Machine-learning estimates, not calculations

[ML-r²SCAN+rVV10] cubic YSb(100)/cubic Na₂S(110) (remark: this method failed a lab check: work of separation): work per unit area to separate the interface into two free surfaces = 0.82 J m⁻²
[ML-r²SCAN+rVV10] monoclinic As₂Te₃(100)/rhombohedral InSe(0001): work per unit area to separate the interface into two free surfaces = 0.17 J m⁻²